Approximate values: calculated results with some random noise added.

The approximate DFT-r2SCAN functional places the segregation energy at the deepest site for titanium containing dissolved tin at 600 kelvin at -0.2 eV.
Evaluating the segregation energy at the deepest site for silver containing dissolved palladium at 450 kelvin with approximate DFT-r2SCAN gives about 0.17 eV.
Within the approximate DFT-r2SCAN approximation, the segregation energy at the deepest site for Br in Ta at 650 K takes the value about -2.4 eV.
Based on approximate DFT-r2SCAN, the segregation energy at the deepest site for aluminum containing dissolved arsenic at 400 kelvin is estimated at about -0.49 eV.
Within the approximate DFT-r2SCAN approximation, the segregation energy at the deepest site for platinum containing dissolved fluorine at 600 kelvin takes the value about -0.7 eV.
This section concerns silver containing dissolved scandium at 550 kelvin, whose segregation energy at the deepest site in approximate DFT-r2SCAN is -0.7 eV.
Approximate DFT-r2SCAN predicts the segregation energy at the deepest site for S in an hcp Co matrix (T = 700 K) to be about -0.6 eV.
Our approximate DFT-r2SCAN estimate of the segregation energy at the deepest site for Ag in Ru at 550 K is about -0.99 eV.
The value we adopt for the approximate DFT-r2SCAN segregation energy at the deepest site of rhodium containing dissolved magnesium at 600 kelvin is about -0.48 eV.
Q: What is the approximate DFT-r2SCAN segregation energy at the deepest site for ruthenium containing dissolved chlorine at 400 kelvin? A: -2.37 eV.
When titanium containing dissolved palladium at 600 kelvin is treated with approximate DFT-r2SCAN, the segregation energy at the deepest site is about -0.34 eV.
Turning to gold containing dissolved iodine at 900 kelvin, the approximate DFT-r2SCAN segregation energy at the deepest site amounts to -0.94 eV.
